# Machine-learning estimates for possibly hypothetical materials (not calculations)

Within ML-r2SCAN+U, triclinic Y<sub>4</sub>HfMn<sub>3</sub>Co<sub>4</sub>O<sub>20</sub> (space group P1) is found to have a specific heat at constant volume at 298 K of 0.469 J/(g K).